Neural-network predictions for known or invented materials (not calculations).

At the ML-r2SCAN+rVV10 level, Rh3PtGe2 (Cmcm, No. 63) shows a predicted bandgap of 0.0 eV.
At the ML-vdW-DF-cx level, Mn12V2P7 (P-6, No. 174) shows a predicted bandgap of 0.0 eV.
According to ML-r²SCAN, CuY2Si2 (C2/m, No. 12) has a predicted bandgap of 0.0 eV.
At the ML-r2SCAN+rVV10 level, InGeS (P-3m1, No. 164) shows a predicted bandgap of 0.5 eV.